# ML estimates for real and hypothetical materials (not first-principles results)

tin (Sn) (C2/m), isolated P solute atom by ML-r2SCAN+rVV10 → heat of solution from its element 0.56 eV
Hf$_2$Ge(211) [I4/mcm]/CuAlO$_2$(10$\bar{1}$0) [P6$_3$/mmc] interface by ML-r2SCAN+rVV10 (remark: this method failed a lab check) → work of separation 1.83 J/m²
AuAgOs (Cmcm), (111) surface by ML-DFT (r2SCAN) → work function 4.80 eV
TiRh$_3$/AlSb(001) Schottky contact by ML-DFT (r2SCAN) → interface energy 0.01 J/m²
V$_6$TaMn (P4/mmm) by ML-DFT (r2SCAN) → bulk modulus 141 GPa
Al$_2$VO$_4$(PO$_4$) (C2), 300 K by ML-DFT (r2SCAN) → isotopically pure lattice thermal conductivity 2.61 W/(m K)
melt-quenched amorphous 49.2Ta$_2$O$_5$–14.8Bi$_2$O$_3$–19.7TiO$_2$–16.4HfO$_2$ (mol%) by ML-r2SCAN+rVV10 (remark: a learned potential made the glass) → formation energy -2.91 eV/atom
Ba$_3$Y$_3$IrRhO$_{11}$ (Cc), neutral O vacancy, O-rich regime by ML-DFT (r2SCAN) → defect formation energy 3.66 eV